Crystal, Functional, Remark, Vth change [V]
amorphous SiO2/HfO2 interface modified by an oxide layer of 75 at.% Ac and 25 at.% Al on a cation basis, ML-r²SCAN, a learned potential made the glass; this method failed a lab check; the HfO2 is largely crystalline, -0.480
amorphous SiO2/HfO2 interface modified by an oxide layer of 75 at.% Al and 25 at.% Pa on a cation basis, ML-r²SCAN, a learned potential made the glass; this method failed a lab check; the HfO2 is largely crystalline, 0.114
amorphous SiO2/HfO2 interface modified by an oxide layer of 50 at.% B and 50 at.% Li on a cation basis, ML-r²SCAN, a learned potential made the glass; this method failed a lab check; the HfO2 is largely crystalline, -0.714
amorphous SiO2/HfO2 interface modified by an oxide layer of 50 at.% Ga and 50 at.% Tl on a cation basis, ML-r²SCAN, a learned potential made the glass; this method failed a lab check; the HfO2 is largely crystalline, -0.747
amorphous SiO2/HfO2 interface modified by an oxide layer of 75 at.% V and 25 at.% Eu on a cation basis, ML-r²SCAN, a learned potential made the glass; this method failed a lab check; the HfO2 is largely crystalline, -0.255
amorphous SiO2/HfO2 interface modified by an oxide layer of 75 at.% Yb and 25 at.% Ta on a cation basis, ML-r²SCAN, a learned potential made the glass; this method failed a lab check; the HfO2 is largely crystalline, -0.171
amorphous SiO2/HfO2 interface modified by an oxide layer of 75 at.% Bi and 25 at.% Lu on a cation basis, ML-r²SCAN, a learned potential made the glass; this method failed a lab check; the HfO2 is largely crystalline, -0.619
"amorphous SiO2/HfO2 with a mixed-oxide dipole layer (50% Sc, 50% Mg, 10.9×10¹⁴ cations/cm²)", ML-r²SCAN, a learned potential made the glass; this method failed a lab check; the HfO2 is largely crystalline, -0.258
amorphous SiO2/HfO2 interface modified by an oxide layer of 50 at.% La and 50 at.% Sn on a cation basis, ML-r²SCAN, a learned potential made the glass; this method failed a lab check; the HfO2 is largely crystalline, -0.366
amorphous SiO2/HfO2 interface modified by an oxide layer of 75 at.% Tm and 25 at.% Pa on a cation basis, ML-r²SCAN, a learned potential made the glass; this method failed a lab check; the HfO2 is largely crystalline, -0.142
amorphous SiO2/HfO2 with an oxide layer of 75% C and 25% V, ML-r²SCAN, a learned potential made the glass; this method failed a lab check; the HfO2 is largely crystalline, -0.446
amorphous SiO2/HfO2 interface modified by an oxide layer of 75 at.% Ti and 25 at.% Tc on a cation basis, ML-r²SCAN, a learned potential made the glass; this method failed a lab check; the HfO2 is largely crystalline, -0.243